To the reader: each result here is what a machine-learned model estimates the named functional would give, not a calculation or measurement. Some random noise has been added.

For the 1NN complex of a single Zn vacancy with Na at a site normally held by Zn in zinc-blende ZnSe, the binding energy (cost of moving the two defects far apart, all species neutral) expected from ML-HSE06 is 0.4 eV.
We consider the F_i defect immediately neighbouring interstitial Cu in BeO (P63mc), for which the ML-HSE06 neutral-pair binding energy is 6.8 eV.
The short answer is that the ML-HSE06 neutral-pair binding energy for one Co atom in an interstitial position next to the Ca_Ga substitutional defect in β-Ga2O3 is 4.18 eV.
The ML-HSE06 prediction for the binding energy of interstitial O next to a single N atom replacing O in HfSiO4 (I41/amd) (remark: all defects neutral) is about 1.3 eV.
The value we adopt for the ML-HSE06 defect binding energy (pair and separate parts all uncharged, positive means bound) of As substituting for Ti next to an interstitial C atom in rutile TiO2 is 2.11 eV.
